Estimates, from a fitted model

ML-estimated Debye temperature [K]
Ce3Si2C5: 379
Dy2SiNi2 [P4/mbm]: 283
GdSnRu: 258
TlZn2LaCl2O3: 239
ScI3O12: 331
Hf2Ir: 185
Zr1.5Ni2Sn1.5: 356
BaLi2SnS2Se2: 236
Nd2Hf2S7 [Fd-3m]: 292
VOs: 386
Na0.0667Li6.6033Sn2: 327
Te5Pt: 188
NiAgGe: 279
DySiI: 186
Pd2Ru2Sr: 255
Sn2Ti: 309
TaPtSn: 242
LaAg0.29Au0.71Sb2: 229
RbK10Si4ClF30: 260
SbO2.64F0.36: 462
Mn0.05Cr0.95: 600
La3K0.1Ni2B1.9N2.9: 323
Tm4Mn4Si7: 428
GdGeCu: 304
LiMgCu2: 305
Li4MgAu2S6: 253
Er3Sb13Rh4: 249
BaCo2Ag9: 202
Nd3Ba3CuN3: 187
SiNi0.7Ir0.3S [Pnma]: 452
Fe1.76Rh0.24: 408
Ca3Si4Ge13 [Pm-3n]: 332